Surrogate-model predictions for known or invented materials

Compound & Space group & Functional & Resistivity–mean free path product (ρλ) [×10⁻¹⁶ Ω m²] \\
\hline
Cr4MnZr5 & P4/mmm & ML-r²SCAN & 14 \\
Fe6P4Ta & Aem2 & ML-r²SCAN & 52 \\
Hg5Mn4Pt3Ru3 & I4mm & ML-r²SCAN & 20 \\
Ta2Cr4Ga3C3 & C2/c & ML-r²SCAN & 33 \\
AlCa2Ga3Ni4 & P-4m2 & ML-r²SCAN & 12 \\
Y2RhGa & P4/mmm & ML-r²SCAN & 14 \\
Co3In2RhZn6 & Fmm2 & ML-r²SCAN & 24 \\
Mg8PdPt3Si4 & Cm & ML-r²SCAN & 25 \\
Al2CuS9 & P4/mmm & ML-r²SCAN & 42 \\
TbZr11 & P6/mmm & ML-r²SCAN & 19 \\
Fe3PdSb8 & P2/m & ML-r²SCAN & 36 \\
Ag2AlSr2 & C2/m & ML-r²SCAN & 25 \\
Hf3LaYZn15 & R-3m & ML-r²SCAN & 18 \\
BCo6Pd2 & P4/mmm & ML-r²SCAN & 12 \\
MgZr3 & P4/mmm & ML-r²SCAN & 15 \\
Sr2Ag4AsSb3 & P-4m2 & ML-r2SCAN+rVV10 & 24 \\
Ga4In4Mg3Ni12Ta2 & P312 & ML-r²SCAN & 18 \\
La2NbPt9 & P4/mmm & ML-r²SCAN & 28 \\
MgTi2SiNi2B12 & Pbcn & ML-r²SCAN & 26 \\
IrOP2Rh & P4/nmm & ML-r²SCAN & 19 \\
MgOTi3 & Cmcm & ML-r²SCAN & 19 \\
Ir5Ta & Cmmm & ML-r²SCAN & 10 \\
Ni5P4 & P3m1 & ML-r²SCAN & 20 \\
Co5MgRh2Y5 & P4/mmm & ML-r²SCAN & 34 \\
Mn2NPSc & Cmcm & ML-r²SCAN & 26 \\
La2Pd2Si & C2/c & ML-r²SCAN & 53 \\
La9Co2Cu7Ir2Au3 & R-3m & ML-r²SCAN & 26 \\
AgAu2CuGe2Si2 & I-4m2 & ML-r²SCAN & 21 \\
Ag2BaSr2 & P21/m & ML-r²SCAN & 31 \\
B2MoRu5Zr2 & P4/mbm & ML-r²SCAN & 35 \\
P3S2Sc6Te & C2/m & ML-r²SCAN & 19 \\
Cu2FeIr20Si & P-3 & ML-r²SCAN & 13 \\